{"compound": "1L-PtTe2 contacted by NbN (100)", "method": "ML-r2SCAN+rVV10", "rigid work of separation [J/m^2]": 1.33}
{"compound": "monolayer BiOBr on Cu3Au(111)", "method": "ML-r2SCAN+rVV10", "rigid work of separation [J/m^2]": 0.41}
{"compound": "monolayer SnSe2 on Cu3Au(111)", "method": "ML-r2SCAN+rVV10", "rigid work of separation [J/m^2]": 1.36}
{"compound": "1L-ZrNCl contacted by AuAl2 (111)", "method": "ML-r2SCAN+rVV10", "rigid work of separation [J/m^2]": 0.36}
{"compound": "1L-α-In2Se3 (octahedral In down) contacted by Os (10-10)", "method": "ML-r2SCAN+rVV10", "rigid work of separation [J/m^2]": 3.94}
{"compound": "1L-SnSe contacted by TaS2", "method": "ML-r2SCAN+rVV10", "rigid work of separation [J/m^2]": 0.45}
{"compound": "1L-GeS contacted by HfSiS", "method": "ML-r2SCAN+rVV10", "rigid work of separation [J/m^2]": 0.32}
{"compound": "1L-SnS2 contacted by Au (100)", "method": "ML-r2SCAN+rVV10", "rigid work of separation [J/m^2]": 0.76}
{"compound": "monolayer BiOBr on Cd(0001)", "method": "ML-r2SCAN+rVV10", "rigid work of separation [J/m^2]": 0.33}
{"compound": "1L-PtS2 contacted by Nb2CS2", "method": "ML-r2SCAN+rVV10", "rigid work of separation [J/m^2]": 0.29}
{"compound": "monolayer Sb2Te3 on Fe(100)", "method": "ML-r2SCAN+rVV10", "rigid work of separation [J/m^2]": 2.72}
{"compound": "1L-ZrSe2 contacted by RhTe2", "method": "ML-r2SCAN+rVV10", "rigid work of separation [J/m^2]": 0.30}
{"compound": "monolayer MoS2 on Hf(10-10)", "method": "ML-r2SCAN+rVV10", "rigid work of separation [J/m^2]": 3.59}
{"compound": "1L-PdS2 contacted by graphite", "method": "ML-r2SCAN+rVV10", "rigid work of separation [J/m^2]": 0.31}
{"compound": "1L-h-BN contacted by TiN (110)", "method": "ML-r2SCAN+rVV10", "rigid work of separation [J/m^2]": 0.73}
{"compound": "1L-PdSe2 contacted by NbN (100)", "method": "ML-r2SCAN+rVV10", "rigid work of separation [J/m^2]": 2.61}
{"compound": "1L-α-In2Se3 (tetrahedral In down) contacted by Y (10-10)", "method": "ML-r2SCAN+rVV10", "rigid work of separation [J/m^2]": 6.19}
{"compound": "1L-MoSe2 contacted by Fe (110)", "method": "ML-r2SCAN+rVV10", "rigid work of separation [J/m^2]": 1.38}
{"compound": "1L-Bi2Te3 contacted by ZrSiS", "method": "ML-r2SCAN+rVV10", "rigid work of separation [J/m^2]": 0.31}
{"compound": "monolayer PbI2 on Os(0001)", "method": "ML-r2SCAN+rVV10", "rigid work of separation [J/m^2]": 0.61}
{"compound": "1L-Sb2Te3 contacted by Ni (100)", "method": "ML-r2SCAN+rVV10", "rigid work of separation [J/m^2]": 2.68}
{"compound": "1L-PtSe2 contacted by NiTe2", "method": "ML-r2SCAN+rVV10", "rigid work of separation [J/m^2]": 0.32}
{"compound": "1L-SnS2 contacted by Rh (111)", "method": "ML-r2SCAN+rVV10", "rigid work of separation [J/m^2]": 3.16}